Estimated by a model fitted to DFT

bixbyite indium sesquioxide, Na atom occupying an In lattice site complexed with a Ge atom occupying an In lattice site / ML-estimated hybrid DFT (HSE06) (remark: shallow levels aren't counted) / transition level below conduction band (0/-1) 1.78 eV
zircon (ZrSiO4), vacancy on the Zr sublattice complexed with a Cl atom occupying an O lattice site / ML-estimated hybrid DFT (HSE06) (remark: shallow levels aren't counted) / transition level below conduction band (+1/-1) 5.13 eV
wurtzite AlN [P63mc], Cl on N's site next to Mg on Al's site / estimated hybrid DFT (HSE06) (remark: shallow levels aren't counted) / transition level below conduction band (0/-1) 0.3 eV
sapphire (aluminium oxide), H interstitial complexed with a Be atom occupying an Al lattice site / ML-estimated hybrid DFT (HSE06) (remark: shallow levels aren't counted) / transition level below conduction band (0/-2) 1.86 eV
wurtzite gallium(III) nitride [P63mc, #186], S atom occupying a N lattice site complexed with a Na atom occupying a Ga lattice site / estimated hybrid DFT (HSE06) (remark: shallow levels aren't counted) / transition level below conduction band (0/-1) 2.44 eV
monoclinic InGaZnO4 (IGZO) [P2/m, #10], H interstitial complexed with a Mg atom occupying a Ga lattice site, ordered alloy phase / estimated hybrid DFT (HSE06) (remark: shallow levels aren't counted) / transition level below conduction band (+1/0) 2.91 eV
rock-salt magnesia, Ga atom occupying a Mg lattice site complexed with a C atom occupying a Mg lattice site / ML-predicted hybrid DFT (HSE06) (remark: shallow levels aren't counted) / transition level below conduction band (-1/-2) 1.27 eV
α-quartz SiO2 [P3221], Hf on Si's site next to Li on Si's site / ML-estimated hybrid DFT (HSE06) (remark: shallow levels aren't counted) / transition level below conduction band (+1/0) 6.21 eV
β-gallia, Y atom occupying a Ga lattice site complexed with a W atom occupying a Ga lattice site / ML-estimated hybrid DFT (HSE06) (remark: shallow levels aren't counted) / transition level below conduction band (+3/+2) 2.38 eV
tetragonal strontium titanium oxide [I4/mcm, #140], vacancy on the Sr sublattice complexed with a Si atom occupying an O lattice site / estimated hybrid DFT (HSE06) (remark: shallow levels aren't counted) / transition level below conduction band (+4/+2) 1.56 eV
4H-silicon carbide, Mg atom occupying a Si lattice site complexed with an As atom occupying a Si lattice site / ML-hybrid DFT (HSE06) (remark: shallow levels aren't counted) / transition level below conduction band (0/-1) 2.34 eV
cubic diamond (carbon), vanadium interstitial complexed with Bi on a lattice site / estimated hybrid DFT (HSE06) (remark: shallow levels aren't counted) / transition level below conduction band (+2/+1) 3.72 eV
cubic cerium(IV) oxide, P atom occupying a Ce lattice site complexed with a Ge atom occupying a Ce lattice site / ML-predicted hybrid DFT (HSE06) (remark: shallow levels aren't counted) / transition level below conduction band (+1/-1) 0.55 eV
baddeleyite-type hafnium dioxide, Sn atom occupying a Hf lattice site complexed with a Be atom occupying a Hf lattice site / estimated hybrid DFT (HSE06) (remark: shallow levels aren't counted) / transition level below conduction band (+1/0) 4.96 eV
zincite (zinc(II) oxide), vanadium interstitial complexed with a C atom occupying an O lattice site / ML-estimated hybrid DFT (HSE06) (remark: shallow levels aren't counted) / transition level below conduction band (+1/0) 0.2 eV
orthorhombic Si2N2O (disilicon dinitride oxide) [Cmc21, #36], Ge atom occupying a Si lattice site complexed with a Ge atom occupying a Si lattice site / estimated hybrid DFT (HSE06) (remark: shallow levels aren't counted) / transition level below conduction band (0/-2) 1.44 eV
rutile stannic oxide [P42/mnm, #136], Mg atom occupying a Sn lattice site complexed with a Fe atom occupying a Sn lattice site / surrogate hybrid DFT (HSE06) (remark: shallow levels aren't counted) / transition level below conduction band (+1/0) 2.3 eV
zinc-blende SiGe [F-43m], interstitial C next to interstitial H, an ordered alloy / ML-estimated hybrid DFT (HSE06) (remark: shallow levels aren't counted) / transition level below conduction band (0/-1) 0.55 eV